ML-r2SCAN+rVV10 predicts that GaTeCl (space group Pnnm, no. 58) has a conduction-band effective mass of 0.50 m_e. ML-r²SCAN predicts that Ba2GaNbO6 (space group Fm-3m, no. 225) has an electronic contribution to the dielectric constant of 4.74. an ML model of an optimally tuned hybrid gives CaV2O6 (space group C2/m, no. 12) a predicted energy gap of 5.46 eV. ML-r2SCAN with HSE06 band edges gives a Mg-on-Ga antisite (MgGa) in NaMg2GaS4 (space group I-42m, no. 121) (in the growth that favours it most) (remark: further charges may be stable) a ΔHf (EF = E_VBM + Eg/2) of 0.36 eV. ML-r²SCAN predicts that the MoIr3/ZnTe(110) contact has an areal energy density of the interface of 1.64 J/m2. ML-r2SCAN+D4 gives Ti5CuGe (space group R3m, no. 160) an E_f of -0.24 eV atom⁻¹. ML-r²SCAN predicts that Ti3Ga2Mo3N10 (space group Imm2, no. 44) has an E_f of -0.95 eV atom⁻¹. ML-r2SCAN+rVV10 predicts that SnRhSe2Br (space group Pnma, no. 62) has a valence-band hole effective mass of 0.97 m_e. ML-r2SCAN+rVV10 predicts that YB6(111)/Pb(111) (remark: this method failed a lab check) has an interfacial work of separation of 0.93 J/m2. ML-r2SCAN with hybrid band edges predicts that amorphous Si0.6Sc0.4O1.8 deposited on ML MoTe2 (remark: a learned potential made the glass; this method failed a lab check) has a conduction band offset of Si0.6Sc0.4O1.8 with respect to MoTe2 of 2.07 eV. ML-r2SCAN+rVV10 gives ML GeSe contacted by TiC(100) a work per unit area to rigidly separate the interface of 0.90 J/m2. ML-r2SCAN with HSE06 band edges gives the TiRh3/Si(110) contact, with segregated Er (remark: this method failed a lab check; 4f levels left out) an n-SBH of 0.53 eV.